Estimates, from a fitted model

# ML-estimated bandgap [electron volts]; ML-estimated bulk modulus B [GPa]; ML-estimated thermal conductivity [W/m·K]; ML-estimated Debye temperature θ_D [kelvins]
Zn<sub>0.3</sub>Cd<sub>0.7</sub>O: 2.61, 140, 6.2, 335
Cs<sub>2</sub>InNa<sub>0.04</sub>Ag<sub>0.96</sub>Br<sub>6</sub>: 2.36, 25, 0.51, 146
Cs<sub>2</sub>Ag<sub>2</sub>GeS<sub>4</sub>: 2.98, 21, 0.48, 168
Co3In2S1.9O0.1: 0.41, 100, 2.7, 337
InTe<sub>0.45</sub>Se<sub>0.35</sub>S<sub>0.06</sub>O<sub>0.14</sub>: 0.79, 37, 0.73, 161
chromium trisulfide: 1.09, 49, 5.2, 374
Cu<sub>0.3</sub>Zn<sub>1.7</sub>P<sub>2</sub>O<sub>7</sub>: 3.70, 80, 3.3, 458
Ta0.2Hf0.5P0.8O1.5: 1.61, 120, 3.6, 382
Cu<sub>0.95</sub>Cd<sub>0.05</sub>GeO<sub>3</sub>: 3.43, 52, 6.7, 375
KCa1.25Ba0.75V3O10: 3.04, 46, 1.8, 348
Ga<sub>2</sub>HgTe<sub>4</sub>: 1.30, 32, 1.3, 178
Cd(SbSe<sub>2</sub>)<sub>2</sub>: 1.14, 32, 0.75, 164
Zn<sub>0.95</sub>Cd<sub>0.05</sub>O: 3.07, 140, 17, 413
La3Si2O8I: 5.07, 100, 2.4, 365
BaZnSe<sub>2</sub>: 2.68, 44, 1.1, 226
Ca<sub>0.85</sub>Sr<sub>0.15</sub>Zn<sub>2</sub>Sb<sub>2</sub>: 0.25, 50, 2.0, 228